Machine-learning estimates, not calculations

anatase TiO2, P_i migration, triply positive | estimated HSE | migration barrier: 1.71 eV